Task: estimate the ML-r²SCAN result for orthorhombic Al<sub>6</sub>B (space group Cmcm, orthorhombic).
Answer: shear modulus 45.6 GPa